Estimates, from a fitted model

For each compound: ML-estimated stiffness coefficient C13 [GPa]; ML-estimated melting point [K]; ML-estimated highest phonon frequency [meV]; ML-estimated Debye temperature Θ_D [K]
InH3 (indigane) = 9.6 346 270 230